Zn(0001) deposited on Mg$_{3}$Sb$_{2}$(0001) | ML-r2SCAN+rVV10 with HSE06 band edges (remark: this method failed a lab check) | barrier height Φ$_{Bn}$: 0.26 eV
Ru(0001) on SnO2(101) (rutile structure) | ML-r2SCAN+rVV10 (remark: this method failed a lab check) | work of interfacial separation per unit area: 2.48 J/m^2
PbClF(001) on top of SnO$_{2}$(110) | ML-r2SCAN+rVV10 (remark: this method failed a lab check) | interface separation energy: 0.65 J/m^2
amorphous SiSrO$_{x}$ (Si:Sr = 66:34) | ML-HSE06 (remark: a learned potential made the glass) | predicted band gap (tail states included): 5.39 eV
HfCo in contact with SiO$_{2}$ | ML-r2SCAN (remark: a learned potential made the glass) | ideal work of separation with unrelaxed surfaces: 2.39 J/m^2
ordered Hf$_{0.75}$Zr$_{0.25}$O$_{2}$ [P1], Al substitutional on Hf (AlHf), at the defect's most favorable μ limit | ML-r2SCAN with HSE06 band edges (remark: further charges may be stable) | formation energy with the Fermi level at midgap: 0.98 eV
Be$_{3}$Sn in contact with HfO$_{2}$, with 4.5 O/nm² at the interface | ML-r2SCAN (remark: a learned potential made the glass) | ideal work of separation with unrelaxed surfaces: 3.65 J/m^2
amorphous SiO$_{2}$/HfO$_{2}$ stack with an oxide layer whose cations are 50% carbon and 50% dysprosium | ML-r2SCAN (remark: a learned potential made the glass; this method failed a lab check; the HfO2 is largely crystalline) | threshold voltage shift ΔV$_{th}$: -0.403 V